Machine-learning estimates, not calculations

estimated r²SCAN+rVV10 gives rhombohedral KPrTe2(10-14)/monoclinic MgWO4(010) an ideal work of separation (W_sep) of 0.6 J/m2.

estimated r²SCAN+rVV10 predicts that Fm-3m ThGe(100) on Pmmn TaNi3(010) has an ideal work of separation (W_sep) of 4.3 J/m2.

estimated r²SCAN+rVV10 gives P63/mmc CrSb(0001) on Pnma NiSi(001) an ideal work of separation (W_sep) of 2.4 J/m2.

estimated r²SCAN+rVV10 predicts that cubic K2PdCl6(111)/cubic BAs(111)B has an ideal work of separation (W_sep) of 1.2 J/m2.

estimated r²SCAN+rVV10 predicts that hexagonal Na3P(10-10)/rhombohedral YOF(0001) has an ideal work of separation (W_sep) of 0.3 J/m2.

estimated r²SCAN+rVV10 gives trigonal Ge2Sb2Te5(0001)/t-HfO2(101) an ideal work of separation (W_sep) of 0.3 J/m2.

estimated r²SCAN+rVV10 gives tetragonal Sr2TiO4(001)/trigonal Pr2O2S(01-11) an ideal work of separation (W_sep) of 1 J/m2.

estimated r²SCAN+rVV10 predicts that hexagonal LaZn5(10-10)/delafossite PtCoO2(01-12) has an ideal work of separation (W_sep) of 2.8 J/m2.

estimated r²SCAN+rVV10 predicts that tetragonal Sr2Nb5O9(001)/cubic TiC(100) has an ideal work of separation (W_sep) of 2.7 J/m2.

estimated r²SCAN+rVV10 predicts that cubic YbHg(100)/fcc Cu(100) has an ideal work of separation (W_sep) of 2.6 J/m2.

estimated r²SCAN+rVV10 gives hexagonal MoS2(0001)/trigonal ZrS2(0001) an ideal work of separation (W_sep) of 0.3 J/m2.

estimated r²SCAN+rVV10 predicts that hexagonal Cd(10-10)/orthorhombic BaCl2(001) (remark: this method failed a lab check: work of separation) has an ideal work of separation (W_sep) of 0.4 J/m2.

estimated r²SCAN+rVV10 gives hexagonal Zr(10-11)/P-AuBr(001) (remark: this method failed a lab check: work of separation) an ideal work of separation (W_sep) of 3.5 J/m2.

estimated r²SCAN+rVV10 predicts that face-centered cubic Au(100)/CaCu5-type ThIr5(11-21) has an ideal work of separation (W_sep) of 3.2 J/m2.

estimated r²SCAN+rVV10 predicts that B2 ThTe(110)/cubic CsPbF3(110) (remark: this method failed a lab check: work of separation) has an ideal work of separation (W_sep) of 1.2 J/m2.

estimated r²SCAN+rVV10 gives Ta(110) on top of RhSi(110) (remark: this method has passed no lab check, and failed one on pairs that react) a separation work of 4.2 J/m2.